Surrogate-model predictions for known or invented materials (not calculations):

* ScZn$_{4}$Al in No. 51: ML-r²SCAN resistivity times mean free path 15.3 ×10⁻¹⁶ Ω m²
* La2C7N7 in C2/m: ML-r²SCAN transverse sound speed 2.46 km/s